Formula  Symmetry  Functional  Direct absorption at 589 nm [per μm]
Na4Ta3UN8  R-3m  ML-r2SCAN shifted to the HSE06 gap  0.1
TaNbO5  R3  ML-r2SCAN shifted to the HSE06 gap  0.0